Formula & Symmetry & Functional & −ε$_1$/ε$_2$ at 633 nm \\
\hline
MoPt2Zn6 & C2/m & ML-r2SCAN & 0.05 \\
TaZn & Cmcm & ML-r2SCAN & 0.02 \\
Mg$_2$NpZn$_7$Ga$_4$ & P4/mmm & ML-r2SCAN & 0.35 \\
Ca8Mg2NiPd & P-4m2 & ML-r2SCAN & 1.59 \\